amorphous Al31Ca24Cu23B22 oxide; ML-DFT-r2SCAN (remark: a learned potential made the glass); static dielectric constant 9.1
amorphous Hf67Sn33 oxide; ML-DFT-r2SCAN (remark: a learned potential made the glass); static dielectric constant 17.3
amorphous Zr20In25Sb55; ML-DFT-r2SCAN (remark: a learned potential made the glass); static dielectric constant 25.3
melt-quenched amorphous calcium lithium oxide (Ca0.71Li0.29O0.855); ML-DFT-r2SCAN (remark: a learned potential made the glass); static dielectric constant 12.8